Neural-network predictions.

TiN(110)/monolayer PbI2; ML-r2SCAN+rVV10; unrelaxed W_sep 1.61 J m-2
Cr(110)/monolayer HfSe2; ML-r2SCAN+rVV10; unrelaxed W_sep 1.88 J m-2
Pd(111)/monolayer PbI2; ML-r2SCAN+rVV10; unrelaxed W_sep 1.11 J m-2
monolayer phosphorene on ZrSiSe; ML-r2SCAN+rVV10; unrelaxed W_sep 0.30 J m-2
Ni(111)/monolayer PtSe2; ML-r2SCAN+rVV10; unrelaxed W_sep 1.63 J m-2
ZrSiTe/monolayer GeSe; ML-r2SCAN+rVV10; unrelaxed W_sep 0.33 J m-2
monolayer SnO on Re(0001); ML-r2SCAN+rVV10; unrelaxed W_sep 1.65 J m-2
monolayer ZrS2 on Hf(0001); ML-r2SCAN+rVV10; unrelaxed W_sep 3.24 J m-2
IrTe2/monolayer BiOBr; ML-r2SCAN+rVV10; unrelaxed W_sep 0.23 J m-2
monolayer α-In2Se3 (octahedral In down) on PdTe2; ML-r2SCAN+rVV10; unrelaxed W_sep 0.33 J m-2
Cu3Au(111)/monolayer PdSe2; ML-r2SCAN+rVV10; unrelaxed W_sep 1.46 J m-2
Ca2N/monolayer HfS2; ML-r2SCAN+rVV10; unrelaxed W_sep 2.13 J m-2
ZrC(100)/monolayer GaS; ML-r2SCAN+rVV10; unrelaxed W_sep 0.50 J m-2
monolayer HfS2 on NiTe2; ML-r2SCAN+rVV10; unrelaxed W_sep 0.28 J m-2
TiSe2/monolayer MoSe2; ML-r2SCAN+rVV10; unrelaxed W_sep 0.28 J m-2
PtTe/monolayer MoSe2; ML-r2SCAN+rVV10; unrelaxed W_sep 0.33 J m-2
TiN(110)/monolayer MoSi2N4; ML-r2SCAN+rVV10; unrelaxed W_sep 0.76 J m-2
monolayer ZrSe2 on CuZn(110); ML-r2SCAN+rVV10; unrelaxed W_sep 0.69 J m-2
Au(100)/monolayer ZrS3; ML-r2SCAN+rVV10; unrelaxed W_sep 0.63 J m-2
monolayer PbI2 on ZrSiSe; ML-r2SCAN+rVV10; unrelaxed W_sep 0.21 J m-2
monolayer antimonene on Tl(10-10); ML-r2SCAN+rVV10; unrelaxed W_sep 0.44 J m-2
monolayer GaS on Pd(111); ML-r2SCAN+rVV10; unrelaxed W_sep 1.16 J m-2
Y(0001)/monolayer Bi2Se3; ML-r2SCAN+rVV10; unrelaxed W_sep 5.33 J m-2
Pb(111)/monolayer HfS2; ML-r2SCAN+rVV10; unrelaxed W_sep 0.48 J m-2
graphite/monolayer BiOCl; ML-r2SCAN+rVV10; unrelaxed W_sep 0.25 J m-2
Pt(100)/monolayer BiOI; ML-r2SCAN+rVV10; unrelaxed W_sep 0.97 J m-2
TiN(100)/monolayer BiOCl; ML-r2SCAN+rVV10; unrelaxed W_sep 0.55 J m-2
Bi(01-12)/monolayer Bi2Se3; ML-r2SCAN+rVV10; unrelaxed W_sep 0.35 J m-2
Ag(100)/monolayer GeSe; ML-r2SCAN+rVV10; unrelaxed W_sep 0.91 J m-2
Rh(111)/monolayer GeSe; ML-r2SCAN+rVV10; unrelaxed W_sep 2.42 J m-2
NiTe2/monolayer phosphorene; ML-r2SCAN+rVV10; unrelaxed W_sep 0.34 J m-2
TaS2/monolayer MoSi2N4; ML-r2SCAN+rVV10; unrelaxed W_sep 0.32 J m-2